Machine-learning estimates, not calculations

[surrogate r²SCAN+rVV10] CaAgP(10-10) covered by Na(100) (remark: this method failed a lab check: work of separation): work of separation per unit area = 1.17 J m-2
[surrogate r²SCAN+rVV10] FeSn(10-10) covered by Sr(10-11): work of separation per unit area = 1.74 J m-2
[surrogate r²SCAN+rVV10] Lu2Sn2O7(110) covered by Sr2GeSe4(100): work of separation per unit area = 1.01 J m-2
[surrogate r²SCAN+rVV10] ScVO4(101) covered by AlP(110): work of separation per unit area = 0.94 J m-2
[surrogate r²SCAN+rVV10] Ca2Sn(100) covered by ZnO(10-10): work of separation per unit area = 1.85 J m-2
[surrogate r²SCAN+rVV10] CdSiAs2(101) covered by LaSe(100) (remark: this method failed a lab check: work of separation): work of separation per unit area = 0.97 J m-2
[surrogate r²SCAN+rVV10] Zr(0001) on Ti-ended Ti2AlC(0001) (211 MAX structure) (remark: this method has passed no lab check, and failed one on pairs that react): interface separation energy = 4 J m-2
[surrogate r²SCAN+rVV10] trigonal Pr2O3(0001) covered by hexagonal ZnS(0001)A [4H polytype]: work of separation per unit area = 1 J m-2
[surrogate r²SCAN+rVV10] CaHCl(001) covered by Cu3NbSe4(110): work of separation per unit area = 0.3 J m-2
[surrogate r²SCAN+rVV10] Ba2ZrO4(110) covered by YPO4(100): work of separation per unit area = 1.38 J m-2
[surrogate r²SCAN+rVV10] Pm-3m TbMg(100) on Fm-3m Au(100): work of separation per unit area = 3.36 J m-2
[surrogate r²SCAN+rVV10] ScSe(100) covered by InTe(100): work of separation per unit area = 0.76 J m-2
[surrogate r²SCAN+rVV10] Nb5Se4(100) covered by Pt3Te4(0001): work of separation per unit area = 0.29 J m-2
[surrogate r²SCAN+rVV10] ZrAl3(101) covered by Nb(110): work of separation per unit area = 3.6 J m-2
[surrogate r²SCAN+rVV10] Co2MnGe(111) covered by Ta3B2(111): work of separation per unit area = 5.32 J m-2
[surrogate r²SCAN+rVV10] CaSe(100) covered by PrCd(100) (remark: this method failed a lab check: work of separation): work of separation per unit area = 0.75 J m-2